Surrogate-model predictions

MgO (Fm-3m), nearest-neighbour configuration of the O monovacancy and a single Sb atom replacing Mg by ML-predicted HSE06 → binding energy for Sb_Mg(-1) + v_O(0) → Sb_Mg–v_O(-1) 1.86 eV
bixbyite In2O3, B on In's site next to Be on In's site by ML-HSE06 → pair binding energy for a Fermi level at mid-gap 0.27 eV
polar orthorhombic HfO2, W substituting for Hf paired with a C_i interstitial by estimated HSE06 → charge-neutral pair binding energy 1.53 eV
wurtzite BeO, first-neighbour pair formed by Lu occupying one Be site and the N interstitial by ML-estimated HSE06 → binding energy of the +3 complex -1.12 eV
4H-SiC, F_i interstitial beside substitutional gallium on the carbon sublattice by estimated HSE06 → binding energy with the Fermi level at mid-gap 0.34 eV
zinc-blende BN, single Zn atom replacing B with Sc occupying one B site as its nearest neighbour by ML-predicted HSE06 → equilibrium binding energy at the conduction band's bottom -0.19 eV
HfZrO4 (Pc), Re_Hf-F_i complex, an ordered alloy by ML-estimated HSE06 → binding energy of the -3 complex -0.01 eV
B4 ZnO, Al on Zn's site next to N on O's site by ML-predicted HSE06 → binding energy at E_F = the conduction band's bottom 0.85 eV
rutile SnO2 (P42/mnm), Ca_Sn-P_Sn complex by ML-HSE06 → binding energy of the pair in charge state +1 1.13 eV
diamond, nearest-neighbour configuration of the C vacancy and the Au-on-C substitution by ML-estimated HSE06 → complex binding energy for total charge -4 5.91 eV
α-quartz SiO2, Nb in place of one Si atom paired with a Zr atom occupying a Si site by ML-HSE06 → binding energy with the Fermi level at the valence band's top 0.13 eV
beta-Si3N4, nearest-neighbor pair of interstitial iron and substitutional phosphorus on the silicon sublattice by estimated HSE06 → neutral complex dissociation energy 1.93 eV
wurtzite AlN (P63mc), Ca substituting for Al and substitutional Mn on the Al site on neighbouring sites by ML-HSE06 → neutral binding energy 1.13 eV
In0.5Ga0.5As, with In and Ga in alternate (001) planes (the real alloy is mostly random), Be_Ga-K_Ga complex by ML-estimated HSE06 → stabilization energy of the pair in Be_Ga(-1) + K_Ga(-1) → Be_Ga–K_Ga(-2) 0.19 eV
2H-MoS2 (P63/mmc), 1NN complex of the H_i defect with Ag at a site normally held by Mo by ML-HSE06 → neutral binding energy 1.52 eV
c-Si, nearest-neighbour configuration of an interstitial O atom and Be substituting for Si by ML-predicted HSE06 → binding energy (positive if they attract) (Fermi level at the valence band's top) 0.7 eV